Estimated by a model fitted to DFT

| crystal | case | functional | remark | result |
|---|---|---|---|---|
| GaAs | Li replacing Ga complexed with Ag replacing Ga | ML-HSE06 | shallow levels aren't counted | triple acceptor level (3-/2-) below E<sub>c</sub> 0.56 eV |
| GaN | N self-interstitial complexed with Mo replacing Ga | surrogate HSE06 | shallow levels aren't counted | double donor level (+/2+) below E<sub>c</sub> 1.98 eV |